Surrogate-model predictions (not calculations).

| crystal | functional | remark | mass per unit volume [g/cm^3] |
|---|---|---|---|
| amorphous 57.7ZrO2-22.7Al2O3-19.6TiO2 (mol%) | ML-r2SCAN+rVV10 | a learned potential made the glass | 4.52 |
| amorphous 63ZnO-29WO3-8GeO2 (mol%) | ML-r2SCAN+rVV10 | a learned potential made the glass | 5.88 |
| amorphous Bi60Al23N17 oxide | ML-r2SCAN+rVV10 | a learned potential made the glass | 7.06 |
| amorphous Hf72Ge19Si9 oxide | ML-r2SCAN+rVV10 | a learned potential made the glass | 7.79 |